# Values estimated by a neural network for real and hypothetical materials

ML-r2SCAN+rVV10 run on 71.8BaO–17.6P2O5–10.6MgO glass (mol%) (remark: a learned potential made the glass) finished: per-atom formation energy = -3.03 eV/atom
ML-r2SCAN+U run on tetragonal HfTaVO6 (P42nm) finished: ΔHf = -3.28 eV/atom
ML-r2SCAN+rVV10 run on 51.8Ta2O5–23.7P2O5–24.6HfO2 glass (mol%) (remark: a learned potential made the glass) finished: E = 80 GPa
ML-r2SCAN+rVV10 run on orthorhombic CdAlSbTe (Pca21) finished: shear modulus μ = 20.3 GPa
ML-r2SCAN+rVV10 run on film of tetragonal MnIr(101) on cubic YB12(111) (remark: this method failed a lab check) finished: separation work = 5.49 J m⁻²
ML-r2SCAN with HSE06 band edges run on HfRh3/AlN(000-1) Schottky contact (remark: this method failed a lab check) finished: Ec − EF at the interface = 2.54 eV
ML-r²SCAN run on CaMgGe (P4/nmm) (remark: without LO-TO splitting) finished: highest-frequency Γ mode without LO–TO splitting = 287 cm-1
ML-r²SCAN run on face-centered cubic metallic rhodium, isolated Y impurity finished: solution energy relative to the elemental solute = -1.12 eV
ML-r2SCAN+rVV10 run on film of orthorhombic InPO4(010) on t-HfO2(101) (remark: this method failed a lab check) finished: separation work = 1.09 J m⁻²
ML-r2SCAN+rVV10 with HSE06 band edges run on trigonal Ag2F(10-10)/AlGaO3(0001) [P63/mmc] interface (remark: this method failed a lab check) finished: Ec − EF at the interface = 2.66 eV
ML-HSE06 with spin-orbit coupling where it matters, over all directions run on orthorhombic Lu2Cd15Sn7O32 (Pnma) finished: electron effective mass = 0.239 m0
ML-r2SCAN+rVV10 run on amorphous Si39Hf39Al15Y7 oxide (remark: a learned potential made the glass) finished: density = 5.38 g/cm^3
ML-r2SCAN+rVV10 run on F-43m LiAlSi(110) on I-42d CuInS2(101) (remark: this method failed a lab check) finished: separation work = 1.24 J m⁻²
ML-r²SCAN run on Sc3ReO (Pm-3m) finished: predicted band gap = 0.00 eV
ML-r²SCAN run on 39.3B2O3–36.1SiO2–16.4P2O5–8.2Al2O3 glass (mol%) (remark: a learned potential made the glass) finished: dielectric constant κ (static) = 3.92
ML-r2SCAN with HSE06 band edges run on orthorhombic Mg3Nb2O8 (Cmce), ruthenium atom occupying a niobium lattice site (Ru_Nb) (remark: further charges may be stable) finished: donor level (+/0) above Ev = 2.43 eV
ML-r2SCAN+U run on orthorhombic KCdMoF7 (Cmcm) finished: ΔHf = -2.77 eV/atom
ML-r²SCAN run on tetragonal Li2Ru5Fe9 (I4/mmm) finished: shear modulus μ = 62 GPa
ML-r2SCAN with HSE06 band edges run on CrGe/Si(111) Schottky contact (remark: this method failed a lab check) finished: Ec − EF at the interface = 0.42 eV
ML-r²SCAN run on tetragonal CaScGaIn (P4mm) finished: predicted band gap = 0.00 eV
ML-r²SCAN run on monoclinic K2PbCuO4 (P2/m) finished: electron effective mass = 0.56 m0
ML-r2SCAN+U run on cubic ordered Ba0.25Ca0.75O (Pm-3m), neutral oxygen monovacancy (V_O), O-rich limit finished: formation energy = 6.41 eV
ML-r²SCAN run on Fe3Co6NiGa2 (P-3m1), neutral Co vacancy, Co-rich finished: formation energy = 1.29 eV
ML-evGW0 run on orthorhombic VAsO4 (Pmma) finished: predicted band gap = 3.12 eV